Calculated results with some random noise added

- fluorite CaF2, nearest-neighbour pair of O substituting for F and one O atom in place of a host F atom: approximate HSE06 fixed-charge binding energy for O_F(0) + O_F(0) → O_F–O_F(0) 1.63 eV
- cubic BN, S at a site normally held by N adjacent to Be at a site normally held by B: approximate HSE06 binding energy (positive if they attract) (between neutral defects) 6.79 eV
- monoclinic HfO2, oxygen vacancy beside sulfur at an oxygen site: approximate HSE06 (remark: S_O–v_O(+8) is lower with its parts further apart; S_O–v_O(+8) has rearranged away from the named sites; S_O–v_O(+8) may not be converged; the host may rearrange around S_O–v_O(+8); the host may rearrange around S_O(+6); S_O(+6) may not be converged; a level of S_O–v_O may be missing) association energy for S_O(+6) + v_O(+2) → S_O–v_O(+8) -1.85 eV
- bulk 2H-MoS2, W on the Mo sublattice next to a single Cl atom replacing S: approximate HSE06 association energy for Cl_S(+1) + W_Mo(0) → Cl_S–W_Mo(+1) 0.27 eV
- wurtzite AlN, Li_Al-Si_Al complex: approximate HSE06 E(+1/0) − E_VBM 0.52 eV
- Cu2O, +3 state of interstitial La atoms, cuprite: approximate r2SCAN (remark: The lowest form's or the saddle's largest moves, in the smaller cell and then in HSE06, add up to over 0.8 Å, so HSE06's value is less sure) diffusion barrier (in all three dimensions) 0.48 eV
- SnO2 (P42/mnm), substitutional Cl on the O sublattice diffusing with a O vacancy in charge state +3, rutile: approximate r2SCAN energy barrier for diffusion (excluding formation) (in all three dimensions) 1.56 eV
- InGaZnO4 (P2/m), Al-on-Zn substitution and interstitial H on neighbouring sites, an ordered alloy: approximate HSE06 binding energy evaluated at mid-gap -0.29 eV
- Al2O3 (R-3c), interstitial Pd atom [0], corundum: approximate r2SCAN migration barrier (within the (0 0 1) plane) 1.14 eV
- ZrO2, +1 state of Cu_int, tetragonal: approximate r2SCAN (remark: r2SCAN's barrier changed by -1.79 eV from the smaller supercell to the larger, so it may not be converged in the cell's size; With this defect the whole of the smaller supercell can distort from the tetragonal structure, and fall in r2SCAN by 0.7 eV; The lowest form's or the saddle's largest moves, in the smaller cell and then in HSE06, add up to over 0.8 Å, so HSE06's value is less sure) diffusion barrier (in all three dimensions) 1.74 eV
- β-Si3N4 (P63/m), Hf in place of one Si atom next to O substituting for N: approximate HSE06 (remark: the host may rearrange around Hf_Si–O_N(-1)) energy of the -1/-3 transition below the conduction band bottom 1.43 eV
- 3C-SiC, nearest-neighbor pair of an O_C substitution and aluminum substituting for silicon: approximate HSE06 binding energy for E_F pinned at mid-gap 1.77 eV
- Sc2O3, -1 state of N on O moving with a neighbouring V_O, bixbyite: approximate HSE06 migration barrier (in all three dimensions) 3.28 eV
- ZrSiO4 (I41/amd), nearest-neighbour configuration of a single Si vacancy and a single P atom replacing Si: approximate HSE06 (remark: the host may rearrange around P_Si–v_Si(+3); P_Si–v_Si(+3) has rearranged away from the named sites; the host may rearrange around P_Si–v_Si(+2); P_Si–v_Si can rearrange into a lower defect; a lower state of P_Si–v_Si(+2) may be missing; a lower state of P_Si–v_Si(+3) may be missing) transition level above valence band (+3/+2) 0.45 eV
- zinc-blende SiGe, B_Si substitution next to P on the Ge site, an ordered alloy: approximate HSE06 (remark: B_Si–P_Ge(0) can rearrange into a lower defect; B_Si(-1) can rearrange into a lower defect) binding energy with pair and constituents neutral 1.19 eV
- A-type La2O3, F_O-Y_La complex: approximate HSE06 charge-conserving binding energy for F_O(+1) + Y_La(0) → F_O–Y_La(+1) 0.33 eV